## amorphous Hf0.9P0.1O1.19N0.51 on GaN
ML-r2SCAN with hybrid band edges results
remark: a learned potential made the glass; this method failed a lab check
electron barrier: 1.34 eV

## Ga₂AlP₃ [I4̄m2], Va_Al center, in the growth that favours it most
ML-r2SCAN with HSE06 band edges results
remark: further charges may be stable
formation energy with Fermi level in mid gap: 3.33 eV

## cubic TmMg(100)/MAX-phase Ti₂AlN(0001) interface
ML-r2SCAN+rVV10 results
remark: this method failed a lab check
work of separation: 2.95 J/m²

## ScPbP (210) [P4/nmm]
ML-r²SCAN results
work function: 4.12 eV

## amorphous As17Si13Te57Se13
an ML model of a learned potential results
density: 4.80 g/cm³

## Sr₂OCl₂ [Ibam]
ML-HSE results
predicted band gap: 5.02 eV

## rhombohedral LiPb(101̄1)/cubic rubidium bromide (100) stack
ML-r2SCAN+rVV10 with HSE06 band edges results
remark: this method failed a lab check
electron barrier: 0.84 eV

## Ca3Ga4O9 [P-1], neutral O vacancy, O-rich
ML-r²SCAN results
formation energy: 4.14 eV